Machine-learning estimates, not calculations

P-62m Pd2Si(0001) on P4/nmm CuMnAs(100) by estimated r2SCAN+rVV10 -> work of separation 2.64 J/m²
Pm-3m RuAl(110)/I4/mmm Ca4As2O(001) by estimated r2SCAN+rVV10 (remark: this method failed a lab check: work of separation) -> work of separation 1.45 J/m²
Pnma BiF3(101)/P-3m1 SrMg2Sb2(0001) by estimated r2SCAN+rVV10 -> work of separation 0.9 J/m²
Pm-3m VRh3(100)/Pm-3m TmIn3(110) by estimated r2SCAN+rVV10 -> work of separation 3.43 J/m²
I4/mmm La2BiO2(101) on P-3m1 SiTe2(01-11) by estimated r2SCAN+rVV10 -> work of separation 1.06 J/m²
Immm Sr2PdO3(001) on R-3m KNdS2(0001) by estimated r2SCAN+rVV10 -> work of separation 0.45 J/m²
Pnma Ca3AsN(110)/R-3m CdCl2(0001) by estimated r2SCAN+rVV10 -> work of separation 0.29 J/m²
P4/mmm MnGa(001)/C2/m Hf2Te(001) by estimated r2SCAN+rVV10 -> work of separation 2.03 J/m²
Fm-3m PtSn2(111)/Pnnm PtO2(010) by estimated r2SCAN+rVV10 (remark: this method failed a lab check: work of separation) -> work of separation 2.33 J/m²
Fm-3m SrO(100)/P-42m AgIn5Se8(001) by estimated r2SCAN+rVV10 -> work of separation 0.51 J/m²
R-3m PtTe(0001) on Cmcm CrB(111) by estimated r2SCAN+rVV10 -> work of separation 1.33 J/m²
P6_3/mcm Sc5Ge3(10-10)/Fm-3m Cu(110) by estimated r2SCAN+rVV10 -> work of separation 2.94 J/m²
Fm-3m Fe3Si(111)/Fm-3m Rh(111) by estimated r2SCAN+rVV10 -> work of separation 4.67 J/m²
F-43m BeS(110) on Fd-3m Mg2GeO4(110) by estimated r2SCAN+rVV10 -> work of separation 1.41 J/m²
Amm2 BaTiO3(100)/Fm-3m RbCl(100) by estimated r2SCAN+rVV10 -> work of separation 0.49 J/m²
Pm-3m YMg(100)/R-3m Ca2AsI(10-14) by estimated r2SCAN+rVV10 (remark: this method failed a lab check: work of separation) -> work of separation 0.87 J/m²
P4_12_12 TeO2(100)/Fddd RuAl2(001) by estimated r2SCAN+rVV10 -> work of separation 1.37 J/m²
Fm-3m Au(100)/I4/mmm TiAl3(101) by estimated r2SCAN+rVV10 -> work of separation 3.29 J/m²
I4/mcm Hf2Si(101) on I4/mmm MoSi2(001) by estimated r2SCAN+rVV10 -> work of separation 3.74 J/m²
I4/mmm TaNi2(110)/Pnnm OsP2(010) by estimated r2SCAN+rVV10 (remark: this method failed a lab check: work of separation) -> work of separation 3.8 J/m²
P6_3/mmc C(0001)/Pm-3m TmIn3(100) by estimated r2SCAN+rVV10 -> work of separation 0.84 J/m²
Im-3m Ta(110)/R-3m Y2C(0001) by estimated r2SCAN+rVV10 -> work of separation 2.88 J/m²
Fm-3m Pd(100)/Cmc2_1 ZrGeTe4(010) by estimated r2SCAN+rVV10 (remark: this method failed a lab check: work of separation) -> work of separation 1.83 J/m²
I-42m V3S(110)/P6_3/mmc CrSb(10-10) by estimated r2SCAN+rVV10 -> work of separation 2.01 J/m²
Pm-3m ErMg(111)/Cmcm CaAg(010) by estimated r2SCAN+rVV10 -> work of separation 1.53 J/m²
Im-3m Fe(100)/P4_2/mnm CrO2(100) by estimated r2SCAN+rVV10 -> work of separation 2.13 J/m²
P-6m2 WC(10-11) on Fm-3m Rb2Se(111) by estimated r2SCAN+rVV10 (remark: this method failed a lab check: work of separation) -> work of separation 0.47 J/m²
Fd-3m TiW(111) [bcc (111)]/P-4m2 InGaP2(100) [zincblende (110)] by estimated r2SCAN+rVV10 (remark: this method failed a lab check: work of separation) -> work of separation 3.47 J/m²
Im-3m Ra(110)/Pm-3n V3Si(110) by estimated r2SCAN+rVV10 -> work of separation 1.73 J/m²
Fm-3m HfC(100)/I4/mcm Ir3Si(001) by estimated r2SCAN+rVV10 -> work of separation 3.79 J/m²
Fm-3m La(111)/Pm-3m MgPd(110) by estimated r2SCAN+rVV10 -> work of separation 2.1 J/m²
Fd-3m TiW(111) [bcc (111)]/Fm-3m Au(100) by estimated r2SCAN+rVV10 -> work of separation 3.92 J/m²